Machine-learning estimates, not calculations

Calculations on Pm-3m Pd3Sn(110) on F-43m ZnS(110) with surrogate r2SCAN+rVV10 (remark: this method failed a lab check: work of separation) yield a work of separation of 1.51 J/m².
With surrogate r2SCAN+rVV10, we obtain for R-3m CuGaO2(01-12) on Fm-3m CaS(100) a work of separation of 0.68 J/m².